Surrogate-model predictions

m-ZrO2, complex of a B atom occupying a Zr site and C at an O site / surrogate HSE06 / energy lowering upon pairing, B_Zr(-1) + C_O(+4) → B_Zr–C_O(+3): 4.28 eV
HfO2 (Pca21), nearest-neighbour configuration of the Nb-on-Hf substitution and a vacant O site / ML-predicted HSE06 / binding energy (positive if they attract) (Nb_Hf(+1) + v_O(+2) → Nb_Hf–v_O(+3)): 0.01 eV